# A fitted model's guesses for materials that may not exist

We ran ML-r²SCAN on HfCoNi₄ (space group F4̄3m) and found that its predicted energy gap is 0.00 eV. We ran ML-r2SCAN+rVV10 on amorphous Fe57Hf43 oxynitride with 50% N (remark: a learned potential made the glass) and found that its mass density (ρ) is 7.92 g/cm³. We ran ML-DD-RSH-CAM with spin-orbit coupling on NaAl₂TaW₂N₆ (space group Cmmm) and found that its predicted energy gap is 1.06 eV. We ran ML-r2SCAN+rVV10 on a-Si₀.₅₃B₀.₃₅Al₀.₀₇Ba₀.₀₅Ox (remark: a learned potential made the glass) and found that its Young's modulus is 46.5 GPa. We ran ML-r²SCAN on an AlZr/ZrO₂ stack (remark: a learned potential made the glass; this method failed a lab check) and found that its EWF is 3.75 eV. When the (101) surface of PtPd₂Te₂ (space group C2) is calculated with ML-r²SCAN, the surface energy γ is 0.54 J m-2. We ran ML-r²SCAN on Be₃P₂ (space group P4/mmm) and found that its static εr is 16.1. We ran ML-r2SCAN+rVV10 on Pmmn Cu3Sn(100) on P4/nmm PrOBr(001) (remark: this method failed a lab check) and found that its interfacial work of separation is 0.27 J m-2. We ran ML-HSE on LaMnGaS3 (space group P21/m) and found that its predicted energy gap is 1.96 eV. We ran ML-r2SCAN+rVV10 on Bi(0001) on ZrO2(101) (tetragonal zirconia structure) (remark: this method failed a lab check) and found that its interfacial work of separation is 0.34 J m-2. When Ti₃Pb₅O₁₂ (space group Pbcm) is calculated with ML-HSE, the electronic part of the relative permittivity (εel) is 5.77. We ran ML-r2SCAN+rVV10 on the (010) surface of K₃SiTe₃ (space group C2/c) and found that its surface energy γ is 0.30 J m-2.